Estimates for ideal, clean interfaces

NbSi₂ (10-10) on top of TaN (10-10) (P-6m2) by ML-estimated r2SCAN+rVV10 -> ideal work of separation 2.2 J m-2
TmAu (110) on top of YPO₄ (110) by ML-estimated r2SCAN+rVV10 (remark: this method failed a lab check: work of separation) -> ideal work of separation 1.3 J m-2
PdCoO₂ (01-12) on top of Cu₂GeTe₃ (010) by ML-estimated r2SCAN+rVV10 -> ideal work of separation 1.1 J m-2
HfMo₂ (110) on top of CuAlS₂ (110) by ML-estimated r2SCAN+rVV10 (remark: this method failed a lab check: work of separation) -> ideal work of separation 2.8 J m-2
Ni (110) on top of Fe₂B (001) by ML-estimated r2SCAN+rVV10 -> ideal work of separation 4.6 J m-2
Sn(100) on NbB(111) (CrB structure) by ML-estimated r2SCAN+rVV10 (remark: this method has passed no lab check, and failed one on pairs that react) -> ideal work of separation 2.4 J m-2
Ta₂Ni (211) on top of ZrSiO₄ (110) by ML-estimated r2SCAN+rVV10 (remark: this method failed a lab check: work of separation) -> ideal work of separation 1.7 J m-2
I-4 Ti3Ge(110) on R-3m MoB2(10-11) by ML-estimated r2SCAN+rVV10 -> ideal work of separation 4.1 J m-2
P63/mmc MnSb(10-11) on P63/mmc Ti(0001) by ML-estimated r2SCAN+rVV10 -> ideal work of separation 3.5 J m-2
YCuO₂ (10-10) on top of TiS₂ (0001) by ML-estimated r2SCAN+rVV10 -> ideal work of separation 0.6 J m-2
Nb₃Pt (111) on top of DyH₂ (111) by ML-estimated r2SCAN+rVV10 -> ideal work of separation 2.8 J m-2
Bi (0001)/B-ended ScB₂ (0001) (aluminium diboride type) interface by ML-estimated r2SCAN+rVV10 (remark: this method has passed no lab check, and failed one on pairs that react) -> ideal work of separation 1.6 J m-2
HfB₂ (10-11) on top of WSe₂ (0001) by ML-estimated r2SCAN+rVV10 (remark: this method failed a lab check: work of separation) -> ideal work of separation 0.8 J m-2
CoAl(110) on Ta-ended TaN(0001) (tungsten carbide structure) by ML-estimated r2SCAN+rVV10 (remark: this method has passed no lab check, and failed one on pairs that react) -> ideal work of separation 5.1 J m-2
Ba₂NF (10-14) on top of SrP (10-10) by ML-estimated r2SCAN+rVV10 -> ideal work of separation 1 J m-2
AgMg (110)/Co-ended CoSi (111) (FeSi type) interface by ML-estimated r2SCAN+rVV10 (remark: this method has passed no lab check, and failed one on pairs that react) -> ideal work of separation 2.3 J m-2
F-43m ZrCoBi(100) on Pnma LaYO3(001) by ML-estimated r2SCAN+rVV10 -> ideal work of separation 1.6 J m-2
Nb₂Se₃ (10-1) on top of Li₃Sb (100) by ML-estimated r2SCAN+rVV10 (remark: this method failed a lab check: work of separation) -> ideal work of separation 0.8 J m-2
Cr (100) on top of RuB₂ (110) by ML-estimated r2SCAN+rVV10 -> ideal work of separation 3.9 J m-2
Ti₃O (0001) on top of YCu₅ (0001) by ML-estimated r2SCAN+rVV10 -> ideal work of separation 4.3 J m-2
Fm-3m NdTe(100) on Pnma LaAsTe(101) by ML-estimated r2SCAN+rVV10 (remark: this method failed a lab check: work of separation) -> ideal work of separation 0.7 J m-2
TiGa₃ (101) on top of Cu₂HgSiS₄ (010) by ML-estimated r2SCAN+rVV10 (remark: this method failed a lab check: work of separation) -> ideal work of separation 1.1 J m-2
YSi (111) on top of TiSi₂ (001) (Cmcm) by ML-estimated r2SCAN+rVV10 -> ideal work of separation 2.2 J m-2
Pm-3m TiRe(110) on Pnma NaMgF3(010) by ML-estimated r2SCAN+rVV10 (remark: this method failed a lab check: work of separation) -> ideal work of separation 0.9 J m-2
Immm Nb3B4(001) on I4/mcm Mo5Si3(100) by ML-estimated r2SCAN+rVV10 -> ideal work of separation 4.6 J m-2
Pm-3n Mo3Ga(100) on Fm-3m Ag(111) by ML-estimated r2SCAN+rVV10 -> ideal work of separation 2.8 J m-2
Sc₂C (01-11) on top of Sn (101) by ML-estimated r2SCAN+rVV10 -> ideal work of separation 2 J m-2
tetragonal ZrO₂ (100) on top of TiNiSn (110) by ML-estimated r2SCAN+rVV10 -> ideal work of separation 1.9 J m-2
YAg (110) on top of LiGa (110) by ML-estimated r2SCAN+rVV10 -> ideal work of separation 1.8 J m-2
I4/mmm Rb2CaH4(001) on Pca21 PtGeSe(100) by ML-estimated r2SCAN+rVV10 -> ideal work of separation 0.7 J m-2
Li₃PO₄ (101) on top of SrHfO₃ (010) by ML-estimated r2SCAN+rVV10 -> ideal work of separation 1.3 J m-2
ferroelectric orthorhombic HfO₂ (210) on top of SrIn₂O₄ (100) by ML-estimated r2SCAN+rVV10 -> ideal work of separation 2 J m-2